Estimated by a model fitted to DFT

When Sc on the Zr sublattice next to a vacancy left by a missing Zr atom in monoclinic ZrO2 in P21/c is calculated with ML-HSE06, the binding energy when E_F lies at the conduction band's bottom is -0.57 eV.
We ran estimated HSE06 on the nearest-neighbour pair of the H-on-Si substitution and B occupying one C site in 4H-SiC and found that its fixed-charge binding energy for B_C(-1) + H_Si(-2) → B_C–H_Si(-3) is -0.06 eV.
We ran ML-predicted HSE06 on a single K interstitial and Y occupying one Ge site on neighbouring sites in quartz-type GeO2 and found that its binding energy in the neutral charge state is 4.79 eV.
When the Si interstitial in the 0 charge state in CdTe in F-43m (zinc-blende) is calculated with ML-HSE06, the long-range migration barrier is 0.6 eV.
We ran estimated HSE06 on the 1NN complex of a single K interstitial with the W_Hf substitutional defect in polar orthorhombic HfO2 (remark: shallow levels aren't counted) and found that its 0/-2 ionization level above the VBM is 4.82 eV.
When a gallium atom at an interstitial site next to a potassium atom at an interstitial site in β-Ga2O3 is calculated with ML-estimated HSE06, the charge-neutral pair binding energy is -0.17 eV.
When a nearest-neighbor pair of Re replacing an In atom and Hf in place of one In atom in InGaZnO4 in P2/m (an ordered alloy) is calculated with estimated HSE06 (remark: shallow levels aren't counted), the E_C − ε(+2/+1) is 0.39 eV.
When a complex of substitutional Ca on the Al sublattice and a Ni_i interstitial in sapphire (Al2O3) is calculated with surrogate HSE06 (remark: shallow levels aren't counted), the position of the +1/0 level above the VBM is 3.33 eV.
We ran ML-HSE06 on B at a site normally held by Si paired with Sc substituting for Si at nearest-neighbour distance in zinc-blende SiGe in F-43m (an ordered alloy) and found that its binding energy (positive if they attract) (Fermi level at the valence band's top) is -0.18 eV.
We ran estimated r2SCAN on In on interstitial sites with charge -1 in silicon and found that its long-range migration barrier is 1.06 eV.
When substitutional Y on the Ga sublattice diffusing with a Ga vacancy in charge state -3 in zinc-blende GaP is calculated with ML-predicted r2SCAN, the kinetic barrier to long-range diffusion is 2.27 eV.
We ran ML-predicted HSE06 on a complex of Hf at a site normally held by Zn and substitutional I on the O site at nearest-neighbour separation in wurtzite ZnO (remark: shallow levels aren't counted) and found that its thermodynamic +3/+1 level above the valence band is 2.43 eV.